Estimated by a model fitted to DFT

* film of ZrB12(111) on Ba2PCl(01-12): surrogate r²SCAN+rVV10 (remark: this method failed a lab check: work of separation) work of separation 1.05 J/m²
* film of Cu3Ge(001) on GaGeTe(0001): surrogate r²SCAN+rVV10 (remark: this method failed a lab check: work of separation) work of separation 0.54 J/m²
* film of TaN(10-10) [P-62m] on Ti3O(0001): surrogate r²SCAN+rVV10 work of separation 6.41 J/m²
* P6/mmm ThNi2(0001) on P213 PtAl(100): surrogate r²SCAN+rVV10 work of separation 3.59 J/m²
* film of Cu3Al(100) on Ni2B(101): surrogate r²SCAN+rVV10 work of separation 3.62 J/m²
* film of YB12(111) on RuB2(100): surrogate r²SCAN+rVV10 work of separation 4.61 J/m²
* film of CaAg(010) on NiSi(111): surrogate r²SCAN+rVV10 work of separation 2.19 J/m²
* film of RbCaF3(100) on AgLaOS(001): surrogate r²SCAN+rVV10 work of separation 0.64 J/m²
* film of BaMg2As2(10-11) on InN(10-10): surrogate r²SCAN+rVV10 work of separation 1.17 J/m²
* interface between Ga(010) and W-terminated WC(0001): surrogate r²SCAN+rVV10 (remark: this method has passed no lab check, and failed one on pairs that react) work of separation 3.57 J/m²
* film of Zr2Si(001) on LuPd(110): surrogate r²SCAN+rVV10 work of separation 2.76 J/m²
* P42/mnm IrO2(110) on P63/mmc Ti2AlC(0001): surrogate r²SCAN+rVV10 work of separation 5.87 J/m²
* film of PrMg(100) on PtSn2(110): surrogate r²SCAN+rVV10 work of separation 2.4 J/m²
* film of Pd7Se4(110) on AlGaN2(110) [wurtzite (10-10)]: surrogate r²SCAN+rVV10 (remark: this method failed a lab check: work of separation) work of separation 1.73 J/m²
* film of Nb(110) on SbI3(0001): surrogate r²SCAN+rVV10 (remark: this method failed a lab check: work of separation) work of separation 1.76 J/m²
* film of V2GaC(10-10) on ZrS3(001): surrogate r²SCAN+rVV10 (remark: this method failed a lab check: work of separation) work of separation 0.82 J/m²
* film of LaRu2(100) on NiB(110): surrogate r²SCAN+rVV10 work of separation 3.96 J/m²
* film of MgSb2O6(001) on MgS(100): surrogate r²SCAN+rVV10 work of separation 1.12 J/m²
* film of ThN(100) on ZrS(001): surrogate r²SCAN+rVV10 work of separation 1.79 J/m²
* film of LaRh2(110) on BaSiN2(010): surrogate r²SCAN+rVV10 (remark: this method failed a lab check: work of separation) work of separation 1.4 J/m²
* film of LiPb(01-12) on Ca2Al2O5(010): surrogate r²SCAN+rVV10 (remark: this method failed a lab check: work of separation) work of separation 1.3 J/m²
* film of Y2BiO2(001) on ZrGeTe4(010): surrogate r²SCAN+rVV10 (remark: this method failed a lab check: work of separation) work of separation 1.94 J/m²
* I4/mmm Pa(110) on C2/m Ga2O3(100): surrogate r²SCAN+rVV10 (remark: this method failed a lab check: work of separation) work of separation 2.59 J/m²
* film of Be(0001) on TbMg(100): surrogate r²SCAN+rVV10 work of separation 2.57 J/m²
* film of Nb3Te(100) on Au(110): surrogate r²SCAN+rVV10 work of separation 3.38 J/m²
* film of PtCoO2(0001) on BaNiF6(10-10): surrogate r²SCAN+rVV10 (remark: this method failed a lab check: work of separation) work of separation 1.8 J/m²
* film of Os(10-11) on HfIr3(110): surrogate r²SCAN+rVV10 work of separation 5.68 J/m²
* film of KHgF3(110) on Cu2MgSiS4(010): surrogate r²SCAN+rVV10 work of separation 0.65 J/m²
* film of Zr(0001) on CaSe(100): surrogate r²SCAN+rVV10 (remark: this method failed a lab check: work of separation) work of separation 1.15 J/m²
* film of Rh(100) on Sr2Ge(010): surrogate r²SCAN+rVV10 (remark: this method failed a lab check: work of separation) work of separation 3.05 J/m²
* Ti(0001) on Si-ended Ti3SiC2(0001) (312 MAX structure): surrogate r²SCAN+rVV10 (remark: this method has passed no lab check, and failed one on pairs that react) work of separation 4.74 J/m²
* film of MgAu(100) on Fe2B(211): surrogate r²SCAN+rVV10 work of separation 2.78 J/m²